ML-r2SCAN+rVV10 predicts that orthorhombic LaSrSb4 (Cmmm) has a ρλ figure of merit along the worst transport axis of 164 ×10⁻¹⁶ Ω m².
ML-r2SCAN predicts that tetragonal Pd4Mg3Ca (P4/mmm) has a ρλ figure of merit along the worst transport axis of 13.7 ×10⁻¹⁶ Ω m².
ML-r2SCAN predicts that tetragonal Sc4V18Zn3B10Mo17 (I-42d) has a ρλ figure of merit along the worst transport axis of 30.0 ×10⁻¹⁶ Ω m².
ML-r2SCAN predicts that SrPdAuMg2 (Cmc21) has a ρλ figure of merit along the worst transport axis of 21.6 ×10⁻¹⁶ Ω m².
ML-r2SCAN gives Ba3Au2Sc4 (C2/m) a ρλ figure of merit along the worst transport axis of 66 ×10⁻¹⁶ Ω m².
ML-r2SCAN gives orthorhombic Rh4CoGa7Ca3 (Pmmn) a ρλ figure of merit along the worst transport axis of 51 ×10⁻¹⁶ Ω m².
ML-r2SCAN gives HfSc2Cu4Si3Ir2 (P-1) a ρλ figure of merit along the worst transport axis of 28.5 ×10⁻¹⁶ Ω m².
ML-r2SCAN predicts that tetragonal GaPd9Ta2 (P4/mmm) has a ρλ figure of merit along the worst transport axis of 40.3 ×10⁻¹⁶ Ω m².
ML-r2SCAN gives trigonal GaNi2Ge2 (P-3m1) a ρλ figure of merit along the worst transport axis of 19.5 ×10⁻¹⁶ Ω m².
ML-r2SCAN+rVV10 gives trigonal GeSiTe3 (P-31m) a ρλ figure of merit along the worst transport axis of 42.1 ×10⁻¹⁶ Ω m².
ML-r2SCAN gives tetragonal Sc5Ge2P (I4/mcm) a ρλ figure of merit along the worst transport axis of 29.8 ×10⁻¹⁶ Ω m².
ML-r2SCAN predicts that Mg4Ti3 (R-3) has a ρλ figure of merit along the worst transport axis of 51 ×10⁻¹⁶ Ω m².
ML-r2SCAN gives tetragonal Rh2Pt12Al5HfLa4 (P4/mmm) a ρλ figure of merit along the worst transport axis of 47.5 ×10⁻¹⁶ Ω m².
ML-r2SCAN predicts that orthorhombic AlIn2Ba8 (Immm) has a ρλ figure of merit along the worst transport axis of 120 ×10⁻¹⁶ Ω m².
ML-r2SCAN gives trigonal NiAsBi2 (P-3m1) a ρλ figure of merit along the worst transport axis of 16.7 ×10⁻¹⁶ Ω m².
ML-r2SCAN gives trigonal Hf2Au3Zr (P-3m1) a ρλ figure of merit along the worst transport axis of 16.2 ×10⁻¹⁶ Ω m².
ML-r2SCAN predicts that hexagonal Ag2Ir3Lu (P6/mmm) has a ρλ figure of merit along the worst transport axis of 19.6 ×10⁻¹⁶ Ω m².
ML-r2SCAN predicts that Ta5SSe8 (Cm) has a ρλ figure of merit along the worst transport axis of 222 ×10⁻¹⁶ Ω m².
ML-r2SCAN predicts that hexagonal Co19Nd5B6 (P6/mmm) has a ρλ figure of merit along the worst transport axis of 29.1 ×10⁻¹⁶ Ω m².
ML-r2SCAN gives hexagonal BiZr4AsP2 (P-6m2) a ρλ figure of merit along the worst transport axis of 61 ×10⁻¹⁶ Ω m².
ML-r2SCAN gives monoclinic MgRhSr (P21/c) a ρλ figure of merit along the worst transport axis of 37.7 ×10⁻¹⁶ Ω m².
ML-r2SCAN gives tetragonal Au5MgSb (P4/mmm) a ρλ figure of merit along the worst transport axis of 11.2 ×10⁻¹⁶ Ω m².
ML-r2SCAN gives In5Ni3 (R-3m) a ρλ figure of merit along the worst transport axis of 14.2 ×10⁻¹⁶ Ω m².
ML-r2SCAN predicts that tetragonal Al7ZnCa2 (P4mm) has a ρλ figure of merit along the worst transport axis of 84 ×10⁻¹⁶ Ω m².
ML-r2SCAN predicts that monoclinic IrAg3Cs2O6 (C2/m) has a ρλ figure of merit along the worst transport axis of 218 ×10⁻¹⁶ Ω m².
ML-r2SCAN gives hexagonal InRhTb (P-62m) a ρλ figure of merit along the worst transport axis of 25.1 ×10⁻¹⁶ Ω m².
ML-r2SCAN predicts that orthorhombic La2Mn9Mg3 (Immm) has a ρλ figure of merit along the worst transport axis of 51 ×10⁻¹⁶ Ω m².
ML-r2SCAN predicts that monoclinic FeNbAs (P2/m) has a ρλ figure of merit along the worst transport axis of 42.0 ×10⁻¹⁶ Ω m².
ML-r2SCAN gives orthorhombic AgZrGe (Pnma) a ρλ figure of merit along the worst transport axis of 31.9 ×10⁻¹⁶ Ω m².
ML-r2SCAN+rVV10 gives monoclinic La6AsTe5 (C2/m) a ρλ figure of merit along the worst transport axis of 25.4 ×10⁻¹⁶ Ω m².
ML-r2SCAN gives tetragonal RhMg2Sc (P4mm) a ρλ figure of merit along the worst transport axis of 17.2 ×10⁻¹⁶ Ω m².
ML-r2SCAN+rVV10 gives BeBiAs (R3m) a ρλ figure of merit along the worst transport axis of 187 ×10⁻¹⁶ Ω m².